These calculated values have been blurred a little, so none is exact

According to approximate HSE06, a defect pair of a substitutional Hf impurity at the Al site and a substitutional Y impurity at the Al site in corundum (Al2O3) (remark: some electrons of Hf_Al–Y_Al(-2) may be the host's own) has a (2-/-) CTL above the VBM of 7.61 eV. At the approximate HSE06 level, a defect pair of a substitutional F impurity at the O site and a substitutional Mg impurity at the Ti site in rutile (TiO2) (remark: sensitive to the host's soft mode; the host may rearrange around F_O–Mg_Ti(+1)) shows an association energy (F_O⁺ + Mg_Ti⁰ -> (F_O–Mg_Ti)⁺, isolated defects minus complex) of -0.09 eV. At the approximate HSE06 level, a defect pair of a substitutional Li impurity at the Zn site and a substitutional Mg impurity at the Zn site in ZnO shows a (-/0) CTL above the VBM of 0.28 eV. According to approximate HSE06, a defect pair of a substitutional Na impurity at the Zn site and a substitutional Na impurity at the Zn site in zinc-blende ZnS (F-43m) has an association energy (E_F at midgap, isolated defects minus complex) of -0.24 eV.